Neural-network predictions for possibly hypothetical materials.

[ML-RPBE] intermetallic Ca2CuGa (Amm2), (001)-oriented surface: E_ads(N) from RPBE = -0.65 eV
[ML-DFT-r2SCAN] lanthanum cobalt zinc carbide La2CoZnC (P2/c): formation enthalpy = -0.23 eV/atom
[ML-r2SCAN+rVV10 with HSE06 band edges] P4/nbm BaAl2Te4(100) on F-43m ScPdSb(100), fit 3: ΔE_v (film relative to the substrate) = -1.98 eV
[ML-DFT-r2SCAN] intermetallic PrSc2In (Fm-3m): plasma frequency = 2.87 eV
[ML-DFT-r2SCAN] yttrium niobium bromide YNbBr6 (P6_3/mmc): formation enthalpy = -1.55 eV/atom
[ML-DFT-r2SCAN] interface between WIr3 and cadmium sulfide (0001): interface energy per unit area = 1.60 J/m2
[ML-r2SCAN+U+rVV10] tungsten oxide WO3 (P6_3/m), (0001)-oriented surface: γ_surf = 0.27 J/m2
[ML-DFT-HSE06] amorphous Ge30Sb16Se25Te29 (remark: a learned potential made the glass): predicted band gap excluding tail states = 1.45 eV
[ML-r2SCAN+rVV10 with HSE06 band edges] silver scandium selenide AgScSe2 (R-3m), Ag antisite on the Se site (AgSe), optimal growth conditions for forming the defect (remark: further charges may be stable): formation energy (E_F = E_g/2) = 2.24 eV
[ML-DFT-r2SCAN] AgGa5Se8 (P-42m): static dielectric constant = 10.3
[ML-DFT-r2SCAN] largely disordered AlPt on amorphous HfSiO4 with 7 O/nm² between them (remark: a learned potential made the glass): W_sep (unrelaxed) = 2.50 J/m2
[ML-DFT-HSE06] barium silver aluminum selenide BaAgAlSe3 (P2_1) (remark: without LO-TO splitting): highest-frequency Γ mode without LO–TO splitting = 395 1/cm
[ML-DFT-r2SCAN] Li2CrScNb20O32 (P1): predicted band gap = 0.25 eV
[ML-DFT-r2SCAN] zirconium yttrium silicide ZrYSi (Pnma), (102)-oriented surface: meta-GGA (r2SCAN) adsorption energy for *F = -3.35 eV
[ML-r2SCAN+rVV10] Sr2SbF (R-3m): G-modulus = 21.1 GPa
[ML-r2SCAN+rVV10 with HSE06 band edges] tetragonal lanthanum copper oxyselenide (102)/tetragonal AgLaOS (001) heterojunction: ΔE_v (film relative to the substrate) = 0.50 eV